Output of a DFT surrogate for possibly hypothetical materials

* R-3m NaYS2(10-14) on P-3m1 TiS2(0001): ML-r2SCAN+rVV10 with HSE06 band edges valence band discontinuity ΔE$_{v}$ (positive if higher in NaYS$_{2}$) -0.2 eV
* P-3m1 Rb2PtC2(10-10) on I41/amd TbPO4(100): ML-r2SCAN+rVV10 with HSE06 band edges (remark: 4f levels left out) valence band discontinuity ΔE$_{v}$ (positive if higher in Rb$_{2}$PtC$_{2}$) 6.0 eV
* cubic CaO (100) grown on rhombohedral NiCl$_{2}$ (0001): ML-r2SCAN+rVV10 with HSE06 band edges valence band discontinuity ΔE$_{v}$ (positive if higher in CaO) 2.2 eV
* cubic NaCl (110) grown on tetragonal ZnIn$_{2}$Te$_{4}$ (100): ML-r2SCAN+rVV10 with HSE06 band edges valence band discontinuity ΔE$_{v}$ (positive if higher in NaCl) -2.0 eV
* Fm-3m BaSe(100) on P4mm BaTiO3(100): ML-r2SCAN+rVV10 with HSE06 band edges valence band discontinuity ΔE$_{v}$ (positive if higher in BaSe) 2.1 eV
* cubic KI (100) grown on rhombohedral CdCl$_{2}$ (0001): ML-r2SCAN+rVV10 with HSE06 band edges valence band discontinuity ΔE$_{v}$ (positive if higher in KI) 2.9 eV
* orthorhombic Ag$_{3}$PS$_{4}$ (100) grown on tetragonal CuBSe$_{2}$ (101): ML-r2SCAN+rVV10 with HSE06 band edges valence band discontinuity ΔE$_{v}$ (positive if higher in Ag$_{3}$PS$_{4}$) -0.9 eV
* F-43m CdSe(110) on P63/mmc Sc2O2S(0001): ML-r2SCAN+rVV10 with HSE06 band edges valence band discontinuity ΔE$_{v}$ (positive if higher in CdSe) 0.2 eV
* cubic Na$_{2}$Se (110) grown on cubic Na$_{2}$S (111): ML-r2SCAN+rVV10 with HSE06 band edges valence band discontinuity ΔE$_{v}$ (positive if higher in Na$_{2}$Se) 0.3 eV
* cubic CuI (110) grown on Al$_{2}$S$_{3}$ (100) (C2/m): ML-r2SCAN+rVV10 with HSE06 band edges valence band discontinuity ΔE$_{v}$ (positive if higher in CuI) 1.5 eV
* orthorhombic NaAlF$_{4}$ (010) grown on cubic Bi$_{2}$Sn$_{2}$O$_{7}$ (110): ML-r2SCAN+rVV10 with HSE06 band edges valence band discontinuity ΔE$_{v}$ (positive if higher in NaAlF$_{4}$) -3.0 eV
* rhombohedral RbHoO$_{2}$ (10$\bar{1}$4) grown on monoclinic HfZrO$_{4}$ (001) [ferroelectric hafnia (100)]: ML-r2SCAN+rVV10 with HSE06 band edges (remark: 4f levels left out) valence band discontinuity ΔE$_{v}$ (positive if higher in RbHoO$_{2}$) 0.8 eV
* rhombohedral SrZrN$_{2}$ (10$\bar{1}$4) grown on orthorhombic Ca$_{3}$SiO (110): ML-r2SCAN+rVV10 with HSE06 band edges valence band discontinuity ΔE$_{v}$ (positive if higher in SrZrN$_{2}$) -1.7 eV
* orthorhombic BaCu$_{4}$S$_{3}$ (011) grown on orthorhombic Sb$_{2}$S$_{3}$ (100), fit 2: ML-r2SCAN+rVV10 with HSE06 band edges valence band discontinuity ΔE$_{v}$ (positive if higher in BaCu$_{4}$S$_{3}$) 1.1 eV
* cubic CdSe (110) grown on cubic InSb (110): ML-r2SCAN+rVV10 with HSE06 band edges valence band discontinuity ΔE$_{v}$ (positive if higher in CdSe) -1.3 eV
* hexagonal BN (0001) grown on orthorhombic Ca$_{2}$Ge (100), fit 3: ML-r2SCAN+rVV10 with HSE06 band edges valence band discontinuity ΔE$_{v}$ (positive if higher in BN) -4.7 eV